Estimated by a model fitted to DFT

surrogate HSE06 run on Hf0.5Zr0.5O2 in hafnia's polar orthorhombic form, with Hf and Zr in alternate (001) planes, Ga_Hf-Ge_Zr pair (remark: shallow levels aren't counted) finished: (-1/-3) level measured from the valence band maximum = 4.3 eV
ML-estimated HSE06 run on α-Al2O3, Ga_O-S_O pair (remark: shallow levels aren't counted) finished: ε(+7/+5) referenced to the valence band edge = 0.14 eV
estimated HSE06 run on monoclinic HfO2, single W atom replacing Hf immediately neighbouring one Mn atom in an interstitial position (remark: shallow levels aren't counted) finished: thermodynamic +6/+5 level above the valence band = 1.03 eV
ML-predicted HSE06 run on 4H-SiC, Ga_Si-Sc_C pair (remark: shallow levels aren't counted) finished: thermodynamic 0/-1 level above the valence band = 1.84 eV
estimated HSE06 run on quartz-type GeO2, Be on Ge's site next to interstitial C (remark: shallow levels aren't counted) finished: -1/-2 ionization level above the VBM = 5.41 eV